# Machine-learning estimates for real and hypothetical materials (not first-principles results)

[ML-r²SCAN] Nb5Si3 on 6H-SiC(0001): interfacial energy = 2.5 J/m²
[ML-r²SCAN] ZrOs on InGaP2(001): interfacial energy = 0.2 J/m²
[ML-r²SCAN] ReO3 on O-terminated diamond(110): interfacial energy = -1.5 J/m²
[ML-r²SCAN] TiPt3 on InAlAs2(110): interfacial energy = 0.6 J/m²